Machine-learning estimates, not calculations

Task: estimate the ML-estimated HSE result for the niobium–manganese complex (Nb_Hf–Mn_Hf) in m-hafnium oxide (remark: shallow levels aren't counted).
Answer: (-1/-2) charge transition level above the VBM 4.25 eV